Machine-learning estimates for known or invented materials.

Within ML-DFT (r2SCAN), a Sc2Ge3P4Pt2Au3(110) slab [Cm] is found to have a vacuum work function of 4.75 eV.
Within ML-DFT (r2SCAN), Y2Mg13Ag4PdRh2 [P-1] is found to have a Drude plasma energy ħΩ_p of 3.93 eV.
amorphous Se55H45 at 2.129 g/cm³ was studied in ML-r2SCAN+rVV10 (remark: a learned potential made the glass), where its elastic modulus (E) equals 30.4 GPa.
Within ML-DFT (r2SCAN), a dilute P solute in Be [Im-3m] is found to have a ΔH_sol (elemental solute reference) of 1.38 eV.
Pd5B2/β-Ga2O3(100) was studied in ML-r2SCAN with HSE06 band edges (remark: this method failed a lab check), where its electron barrier height equals 0.57 eV.
Within ML-r2SCAN, averaged at 300 K, over all directions, AgCuHgGeS4 [I-4] is found to have an avg. m_h* of 0.94 m_0.
NaMn3O6 [Cmcm] was studied in ML-HSE06, on the structure from r2SCAN, where its optical dielectric constant ε_∞ calculated with HSE06 equals 4.53.
ZnNi4O5 [C2/m] was studied in ML-r2SCAN+U, where its predicted bandgap energy equals 2.96 eV.
Cs2TaBr5Cl [I4mm] was studied in ML-r2SCAN, quasi-harmonic to first order, where its α_V/3 at 300 K (r2SCAN) equals 29.3 10⁻⁶/K.
Pb16Zr15SiO48 [P1] was studied in ML-DFT (r2SCAN), where its ΔE_f equals -2.67 eV/atom.
Within ML-r2SCAN+rVV10, the face-centered cubic Pt(110)/rhombohedral Ba3Nb2O8(01-12) interface (remark: this method failed a lab check) is found to have an interface separation energy of 1.23 J m⁻².
non-crystalline Fe76Ba7B17 (at.%) was studied in ML-DFT (r2SCAN) (remark: a learned potential made the glass), where its density equals 6.76 g/cc.
a Lu3NbO7(021) slab [Cmcm] (from the bulk band edges) was studied in ML-hybrid DFT (HSE06), where its valence band maximum below the vacuum level equals 7.19 eV.
Ho4Y2O9 [P1] was studied in ML-DFT (r2SCAN), where its electron band mass equals 0.52 m_0.
Tb3OPSe2 [C2/m] (at 300 K) was studied in ML-DFT (r2SCAN), where its κ_lat without phonon-isotope scattering equals 4.1 W/m-K.
monoclinic ZrSe3(001) with a trigonal Sb2Te(0001) overlayer was studied in ML-r2SCAN+rVV10 with HSE06 band edges (remark: this method failed a lab check), where its electron barrier height equals 0.20 eV.